Values estimated by a neural network for possibly hypothetical materials.

The (310) surface of Ca7Si(BO3)6 in I4/mcm was studied in ML-r2SCAN meta-GGA, where its estimated gap at face equals 3.76 eV.
Within ML-r2SCAN meta-GGA, the (112) YSi$_3$N$_5$ surface in P2$_1$2$_1$2$_1$ is found to have an estimated gap at face of 2.29 eV.
the (1$\bar{1}$1) C$_{18}$H$_{20}$CuN$_4$O$_6$ surface in P$\bar{1}$ was studied in ML-r2SCAN+rVV10, where its estimated gap at face equals 1.54 eV.
Within ML-r2SCAN meta-GGA, the (10-11) surface of BaPdF6 in R-3 is found to have an estimated gap at face of 2.20 eV.
Within ML-r2SCAN meta-GGA, the (31$\bar{1}$) Zr$_2$La$_2$O$_7$ surface in C2/m is found to have an estimated gap at face of 4.26 eV.
Within ML-r2SCAN+U, the (011) Ti$_2$NiO$_5$ surface in Cmcm is found to have an estimated gap at face of 2.38 eV.
Within ML-r2SCAN+rVV10, the (111) Mg$_2$BeC$_3$N$_6$ surface in Pc is found to have an estimated gap at face of 3.18 eV.
Within ML-r2SCAN meta-GGA, the (111) MgLi$_2$F$_4$ surface in Pbam is found to have an estimated gap at face of 7.23 eV.
Within ML-r2SCAN+rVV10, the (102) CdTlBr$_3$ surface in Pnma is found to have an estimated gap at face of 2.78 eV.
Within ML-r2SCAN meta-GGA, the (10$\bar{1}$1) alpha-NaFeO2-type BiKSe$_2$ surface is found to have an estimated gap at face of 1.41 eV.
Within ML-r2SCAN meta-GGA, the (0001) V$_2$Sr$_4$O$_9$ surface in P$\bar{3}$c1 is found to have an estimated gap at face of 2.04 eV.
The (100) surface of ScAcS3 in P21/m was studied in ML-r2SCAN+rVV10, where its estimated gap at face equals 1.46 eV.
the (102) FeNiF$_4$ surface in P$\bar{1}$ was studied in ML-r2SCAN meta-GGA, where its estimated gap at face equals 2.22 eV.
Within ML-r2SCAN meta-GGA, the (211) SnSc$_2$BaO$_5$ surface in P4/mbm is found to have an estimated gap at face of 1.90 eV.
The (010) surface of Bi3TlS6 in Cmc21 was studied in ML-r2SCAN+rVV10, where its estimated gap at face equals 1.24 eV.
The (001) surface of Ba6Te2Se3O in C2/m was studied in ML-r2SCAN+rVV10, where its estimated gap at face equals 1.66 eV.